Approximate values: calculated results with some random noise added.

Property: binding energy Eb for neutral defects (> 0 is attractive); system: a complex of the O vacancy and Be substituting for Ga in beta-Ga2O3 (C2/m, #12); approximate HSE06 hybrid DFT value: about 1.53 eV.
For the (0/-) acceptor level below the conduction band for N on O's site next to Si on Ge's site in rutile GeO2 (P42/mnm), the approximate HSE06 hybrid DFT value is 1.69 eV.
For a complex of S substituting for O and Al substituting for Ga in β-Ga2O3, the approximate HSE06 hybrid DFT metastable (2+/+) double donor level below the conduction band is 2.25 eV.
At the approximate HSE06 hybrid DFT level, the metastable (+/0) donor level above the valence band for a complex of O substituting for P and O substituting for P in gallium phosphide (GaP) (remark: the host may rearrange around O_P–O_P(0)) is about 0.40 eV.
Within the approximate HSE06 hybrid DFT approximation, the binding energy Eb for neutral defects (> 0 is attractive) for C on Al's site next to Zr on Al's site in alpha-Al2O3 (R-3c) (remark: C_Al–Zr_Al(0) has rearranged away from the named sites) takes the value about 3.20 eV.
Our approximate r2SCAN meta-GGA estimate of the upper bound to the energy barrier for 2D migration in the (1 0 0) plane for C migration by the vacancy mechanism in HfO2 (Pca21, polar orthorhombic, on O's site, paired with a vacancy of O, charge -2) is 3.20 eV.
For Mg on Hf's site next to a vacancy of O in HfZrO4 (Pc, an ordered alloy) (remark: the host may rearrange around Mg_Hf–v_O(+2); a lower state of Mg_Hf–v_O(+2) may be missing), the (2+/0) transition level below the conduction band at the approximate HSE06 hybrid DFT level of theory is 4.88 eV.
As for Ga for Si in plane 3 (site 4, with 4 Si as neighbours) at a contact of amorphous Co0.50Si0.50 on Si, sample 3, the segregation energy E_seg from the bulk with approximate r²SCAN (VASP, relaxed) comes out at -0.3 eV.
Note that the approximate r2SCAN meta-GGA segregation energy at the most favourable site for Sr in Cu at 700 K is about -2.28 eV.
The approximate r²SCAN (VASP, relaxed) data give the shift in the Schottky barrier for electrons for a-Ti0.50Si0.50/Si contact sample 1 with interstitial Se in the film (site 2, neighbors: 2 Ti, 6 Si) as -0.02 eV.
For reference, the approximate r²SCAN+rVV10 work per unit area to separate the interface into two free surfaces for R-3m CdCN2(01-12)/Pbca HfO2(010) is 1.5 J m-2.
